Q: What does ML-GGA-PBEsol give for rhombohedral CsAc5Ti5Te18 (space group R3)?
A: The static k value is 33.0.

Task: estimate the ML-r²SCAN+rVV10 result for amorphous SiTiOx (Si:Ti = 76:24) (remark: a learned potential made the glass).
Answer: Young's modulus of elasticity 63 GPa

Task: estimate the ML-r²SCAN result for rhombohedral Ti6NbInRu2 (space group R3).
Answer: incompressibility 151 GPa

Q: What does ML-r²SCAN+rVV10 give for bilayer RuOCl2 (remark: this method failed a lab check)?
A: The interlayer separation energy is 0.270 J/m².

Q: What does ML-r²SCAN give for Cd2Sn2SbP3 (space group C2)?
A: The ΔE_f is -0.12 eV/atom.

Task: estimate the ML-GGA-PBEsol result for trigonal GaReO3 (space group P-31m).
Answer: ΔE_f -1.47 eV/atom

Q: What does ML-r²SCAN give for tetragonal Ho2SbO2 (space group I4/mmm) (remark: 4f levels left out)?
A: The estimated bandgap energy is 0.00 eV.

Q: What does ML-r²SCAN give for monoclinic Sr2Ta2HfS5 (space group C2/m) (remark: without LO-TO splitting)?
A: The highest optical phonon frequency at Γ is 357 cm-1.

Task: estimate the ML-r²SCAN+U result for MgMn3Cl8 (space group Pm-3m).
Answer: valence-band hole effective mass 3.22 mₑ

Task: estimate the ML-r²SCAN result for YClO4·H2O (space group C2/c).
Answer: valence-band hole effective mass 4.8 mₑ

Q: What does ML-r²SCAN+rVV10 give for a neutral Se vacancy in rhombohedral Be2TeSe (space group R3m) (Se-rich conditions)?
A: The energy of formation is 5.11 eV.

Task: estimate the ML-r²SCAN result for amorphous Si0.68Al0.19Y0.13O1.84 (remark: a learned potential made the glass).
Answer: estimated electronic band gap taking tail states into account 4.74 eV

Q: What does ML-r²SCAN give for IrGa/a-Al2O3 (remark: a learned potential made the glass; this method failed a lab check)?
A: The effective workfunction Φ_eff is 4.26 eV.

Task: estimate the ML-r²SCAN+rVV10 result for the HfSe2 monolayer/AuAl2(111) interface.
Answer: unrelaxed work of separation W_sep 0.69 J/m²

Q: What does an ML model of a dielectric-dependent hybrid + spin-orbit coupling give for Sr0.5Pb0.5SnO3/PbSnO3, pseudomorphic on PbHf0.75Sn0.25O3(001) (remark: this method failed a lab check)?
A: The barrier height for electrons going from Sr0.5Pb0.5SnO3 to PbSnO3 is -0.08 eV.

Task: estimate the ML-r²SCAN+rVV10 result for C6H6Cl2CuN4 (space group P-1).
Answer: valence-band hole effective mass 11.7 mₑ

Task: estimate the ML-r²SCAN result for a trigonal Hf3TiN2(0001) slab (space group P-3m1).
Answer: surface energy 2.20 J/m²

Task: estimate the ML model of a dielectric-dependent hybrid + spin-orbit coupling result for β-Al0.75In0.5Ga0.75O3/β-Al1.25In0.25Ga0.5O3, pseudomorphic on β-Al0.25Ga1.75O3(010) (remark: this method failed a lab check).
Answer: barrier height for electrons going from β-Al0.75In0.5Ga0.75O3 to β-Al1.25In0.25Ga0.5O3 0.84 eV

Q: What does ML-r²SCAN with HSE06 band edges give for the interface between Zr2Ag and AlN(000-1) (remark: this method failed a lab check)?
A: The Schottky barrier Φ_n is 1.32 eV.

Q: What does ML-RPBE give for the (211) surface of LiSc2Os (space group Fm-3m)?
A: The vacuum work function is 3.04 eV.

Q: What does ML-r²SCAN give for Bi2PtSe4 (space group P4/ncc)?
A: The plasma energy ħω_p is 1.63 eV.

Q: What does ML-r²SCAN+rVV10 give for amorphous Ba36La31Hf22Nb11 oxide (remark: a learned potential made the glass)?
A: The Young's modulus of elasticity is 64 GPa.

Q: What does ML-r²SCAN+rVV10 with HSE06 band edges give for GaPO4(01−12) with a Cr(110) overlayer?
A: The Schottky barrier Φ_n is 2.49 eV.

Task: estimate the ML-r²SCAN result for rhombohedral CaC2O2N2 (space group R3c).
Answer: electronic dielectric constant 3.22

Task: estimate the ML-r²SCAN+rVV10 result for a tetragonal AgZn2GaSe4(001) slab (space group I-42m) (from the bulk band edges).
Answer: E_vac − E_VBM 5.48 eV

Q: What does ML-HSE give for a cotunnite-type CaF2(001) slab (from the bulk band edges)?
A: The E_vac − E_VBM is 8.90 eV.

Q: What does ML-r²SCAN give for rhombohedral ZrTaMn4 (space group R3m)?
A: The ΔE_f is -0.08 eV/atom.

Task: estimate the ML-r²SCAN result for orthorhombic CaSc2O4 (space group Pbam).
Answer: modulus of rigidity 88 GPa

Q: What does ML-r²SCAN give for largely disordered Cd3Ca/a-ZrO2 (remark: a learned potential made the glass; this method failed a lab check)?
A: The effective workfunction Φ_eff is 3.54 eV.

Q: What does ML-r²SCAN give for the (001) surface of Ba3Cu2Fe2O5S2 (space group I4/mmm) (from the bulk band edges)?
A: The E_vac − E_VBM is 4.40 eV.

Q: What does an ML model of a dielectric-dependent hybrid + spin-orbit coupling give for Y0.5Bi0.5ScO3/AgNb0.25Sb0.75O3, pseudomorphic on LSAT(001) (remark: this method failed a lab check)?
A: The barrier height for holes going from Y0.5Bi0.5ScO3 to AgNb0.25Sb0.75O3 is 0.58 eV.

Task: estimate the ML-r²SCAN+U result for monoclinic Li4PbMnO6 (space group C2).
Answer: estimated bandgap energy 2.62 eV